# A fitted model's guesses for possibly hypothetical materials

glassy Co₆₀Hf₁₁Si₈P₂₁ was studied in ML-r²SCAN (remark: a learned potential made the glass; the modulus is about 15% above a fully relaxed glass's), where its Young's modulus equals 175 GPa.
The (001) surface of In2HfGeTe6 (P21/m) was studied in ML-r²SCAN, where its WF equals 5.10 eV.
B vacancy diffusion in Mn₂AlB₂ (Cmmm, #65) (path: the easiest) was studied in ML-r2SCAN on a learned potential's paths, where its migration barrier equals 0.77 eV.
Within ML-r²SCAN, the (011) face of CaCO₃ (P2₁/c, #14) (from the bulk band edges) is found to have an ionization potential of 6.42 eV.
MnCa₂Cd₂Se₅ (I4̄m2, #119) was studied in ML-r2SCAN and r2SCAN+rVV10, where its ε(0) equals 8.7.
The (211) surface of Mn6SnO8 (Fm-3m) was studied in ML-r²SCAN, where its surface energy σ equals 1.20 J m⁻².
Within ML-HSE06, Hf₂TiGeO₈ (I4̄, #82) is found to have an estimated VBM–CBM gap of 4.95 eV.
Within ML-RPBE, the (011̄3) face of RePt₂ (P3̄m1, #164) is found to have a ΔE_ads(OOH) at the RPBE level of 3.32 eV.